Estimates from a network trained on simulations for materials that may not exist (not calculations).

## a-Ga0.83Sr0.17O0.752N0.442
an ML model of a learned potential results
density: 4.4 g/cm3

## a-Ga8Si18Se74
an ML model of a learned potential results
density: 3.6 g/cm3

## a-Si0.65Al0.35O1.174N0.434
an ML model of a learned potential results
density: 2.7 g/cm3

## amorphous Si91Al9 oxynitride with 29% N
an ML model of a learned potential results
density: 2.5 g/cm3